Crystal; Space group; Functional; Result
Ca2Zn5Cu2Si2Ag; P4/mmm; ML-r²SCAN; bulk modulus 82 GPa
Hg2Al8Si; R-3m; ML-r²SCAN; phonon-limited resistivity at 300 K 8.5 μΩ cm